Surrogate-model predictions

surrogate HSE06 run on alpha-SnO, nearest-neighbor pair of Mg substituting for Sn and Ga substituting for Sn finished: energy released by the reaction Ga_Sn(+1) + Mg_Sn(0) → Ga_Sn–Mg_Sn(+1) = 0.08 eV
ML-estimated HSE06 run on monoclinic HfO2, F on O's site next to Si on O's site finished: charge-conserving binding energy for F_O(+1) + Si_O(+2) → F_O–Si_O(+3) = -0.07 eV
surrogate HSE06 run on wurtzite GaN in P63mc, single Ca atom replacing Ga directly beside Si substituting for N finished: binding energy (positive if they attract) (Ca_Ga(+1) + Si_N(+3) → Ca_Ga–Si_N(+4)) = 4.2 eV
surrogate HSE06 run on HfZrO4 in Pc, B_Zr-V_O complex, an ordered alloy finished: binding energy (positive if they attract) (B_Zr(0) + v_O(+2) → B_Zr–v_O(+2)) = 1.41 eV